Hint: PCl5 has an ML-estimated thermal conductivity of 1.2 W/(m K).

Sr2NiI2O2 sample notes — ML-estimated thermal conductivity κ should be 1.7 W m⁻¹ K⁻¹.

For comparison, Zn0.95Cd0.05P has an ML-estimated heat conductivity of 4.02 W/m·K.

Worth remembering: Ba2B4Ru5 has an ML-estimated Debye temperature θ_D of 330 K.

InNa0.9As0.1's ML-estimated lattice thermal conductivity is 0.71 W m⁻¹ K⁻¹.

Bear in mind that CaZnPF has an ML-estimated Debye temperature of 427 kelvin.

OK so FeCuC4O4 has an ML-estimated band-gap energy of 3.2 eV.

Actually the ML-estimated energy gap of Zn0.97Cd0.03Se is 2.65 electron-volts.